Calculated results with some random noise added

alpha-Al2O3, Ga_Al-Ga_Al complex
functional: approximate HSE06
binding energy (attraction positive) for Ga_Al(0) + Ga_Al(+1) → Ga_Al–Ga_Al(+1): 0.11 eV

polar orthorhombic HfO2, complex of N replacing an O atom and a vacancy on the O site
functional: approximate HSE06
remark: a level of N_O–v_O may be missing
fixed-charge binding energy for N_O(-1) + v_O(0) → N_O–v_O(-1): 0.46 eV